Crystal	Symmetry	Method	Total (electronic + ionic) dielectric constant
orthorhombic Gd7YO12	I212121, no. 24	ML-r2SCAN and HSE06	13.7
Cs2SmTe2AuSe3	Cmmm	ML-r2SCAN and r2SCAN+rVV10	13.9
HgBeS2	Pmn21	ML-DFT (r2SCAN)	14.5
trigonal YCrSO6	P-31c, no. 163	ML-r2SCAN+U and HSE06	12.3
rhombohedral SrLaSbSe	R3m, no. 160	ML-r2SCAN and r2SCAN+rVV10	18.4
triclinic Fe4W5O17	P-1, no. 2	ML-DFT (r2SCAN)	22.7
Ca2Ta2O7	Cmc21	ML-DFT (r2SCAN)	49.6
orthorhombic BaAl2Te4	Cccm, no. 66	ML-r2SCAN and r2SCAN+rVV10	9.3
monoclinic Li6PS5At	Cc, no. 9	ML-r2SCAN and r2SCAN+rVV10	7.6
monoclinic Ag2Cu3F8	C2/m, no. 12	ML-DFT (r2SCAN)	6.9
Ga2Mo4O9	P-3c1	ML-DFT (r2SCAN)	13.5
rhombohedral Li2CuFeRh4O9	R3m, no. 160	ML-r2SCAN+U+rVV10, with HSE06's ε∞	13.1
trigonal CaZn3CoSiS7	P-3m1, no. 164	ML-DFT-PBEsol	11.4
K6Ca5Ce3Ga4Se20	P21/m	ML-DFT (r2SCAN)	13.7
monoclinic Rb6BrCl5	C2/m, no. 12	ML-r2SCAN and r2SCAN+rVV10	4.78
orthorhombic HfGe4O10	Pbcn, no. 60	ML-r2SCAN+D4	15.1
monoclinic Ba3SrMg2B4O12	C2/m, no. 12	ML-DFT (r2SCAN)	11.0
tetragonal Mg8Tl2SiHg3Te14	I-4, no. 82	ML-HSEsol	14.1
triclinic Sc2S2O9	P1, no. 1	ML-DFT (r2SCAN)	8.3
Ni2YO2(GaO3)	Pbam	ML-r2SCAN+U and HSE06	12.7
monoclinic PbH2S4O14	P21/c, no. 14	ML-r2SCAN+rVV10 and HSE06	9.7
triclinic Bi2CuCoO6	P1, no. 1	ML-r2SCAN+U and HSE06	29.6
monoclinic Li2V2Cu6Mo3O24	C2/m, no. 12	ML-DFT (r2SCAN)	13.9
trigonal CdCa3O4	P3m1, no. 156	ML-r2SCANh	9.0